Properties predicted by machine learning (not calculations):

formula & symmetry & method & remark & maximum zone-center phonon frequency (no LO-TO splitting) [cm-1] \\
\hline
triclinic La3In5O12 & P1 & ML-DFT-r2SCAN & without LO-TO splitting & 606 \\
CdV2O6 & C2/m & ML-r²SCAN+U & without LO-TO splitting & 944 \\
monoclinic Ba2NiPtO6 & P21/m & ML-DFT-r2SCAN & without LO-TO splitting & 680 \\
monoclinic La2CuRuO6 & P21/c & ML-PBEsol+U & without LO-TO splitting & 626 \\
ReP & P-6m2 & ML-DFT-r2SCAN & without LO-TO splitting & 418 \\
orthorhombic potassium gadolinium molybdate & Pbcn & ML-DFT-r2SCAN & without LO-TO splitting & 972 \\
triclinic Fe9Sc7Se24 & P-1 & ML-DFT-r2SCAN & without LO-TO splitting & 290 \\
monoclinic La6TiI9Cl11 & C2 & ML-HSEsol & without LO-TO splitting & 259 \\
tetragonal Ba6Ho2NiPtO9 & I4/mmm & ML-DFT-r2SCAN & without LO-TO splitting & 594 \\
tetragonal CdCa2F6 & I4/mmm & ML-DFT-r2SCAN & without LO-TO splitting & 425 \\
monoclinic Si15C16P & Pm & ML-DFT-r2SCAN & without LO-TO splitting & 1013 \\
stannite copper cadmium germanium sulfide & - & ML-DFT-r2SCAN & without LO-TO splitting & 379 \\
La4Ti3O12 & R-3 & ML-DFT-r2SCAN & without LO-TO splitting & 758 \\
triclinic AuTiF6 & P-1 & ML-r²SCAN+U+rVV10 & without LO-TO splitting & 655 \\
orthorhombic MnInMoO4 & Imma & ML-r²SCAN+U & without LO-TO splitting & 630 \\
RbUO3Pt & P21/m & ML-DFT-r2SCAN & without LO-TO splitting & 716 \\
monoclinic MgBeS2 & P2/m & ML-DFT-r2SCAN & without LO-TO splitting & 610 \\
hexagonal barium cerium(IV) phosphate & P63 & ML-DFT-r2SCAN & without LO-TO splitting & 1119 \\
tetragonal CsMgNiCl6 & P-4 & ML-r²SCAN+U+rVV10 & without LO-TO splitting & 355 \\
tetragonal Lu4Te5 & I4/m & ML-DFT-r2SCAN & without LO-TO splitting & 149 \\
BaLa7Mg5Sb3O24 & P1 & ML-DFT-HSE06 & without LO-TO splitting & 731 \\
hexagonal Cs3B6H12Se4Br & P63mc & ML-DFT-r2SCAN & without LO-TO splitting & 2507 \\
triclinic RbVIn2Se4S & P-1 & ML-r²SCAN+rVV10 & without LO-TO splitting & 363 \\
monoclinic Sm3VO7 & C2/m & ML-DFT-r2SCAN & without LO-TO splitting & 886 \\